Rough figures, taken from calculations and perturbed at random

| compound | space group | system | functional | E_bind (S_{N}• + Zn_{Al}′ ⇌ (S_{N}–Zn_{Al})×, isolated defects minus complex) [eV] |
|---|---|---|---|---|
| wurtzite AlN | P63mc | S on N's site next to Zn on Al's site | approximate HSE06 | 0.72 |